C12H21MoSe2 (#2)
functional: ML-r²SCAN+SOC
linear-in-k valence-band spin-splitting parameter: 0.0000 eV Å

Be8H18I4Ge2 (P-1)
functional: ML-r²SCAN+SOC
linear-in-k valence-band spin-splitting parameter: 0.0000 eV Å

InAs2H4S5Cl5 (#70)
functional: ML-r²SCAN+SOC
linear-in-k valence-band spin-splitting parameter: 0.0000 eV Å

RaCaS2 (R-3m)
functional: ML-r²SCAN+SOC
linear-in-k valence-band spin-splitting parameter: 0.0000 eV Å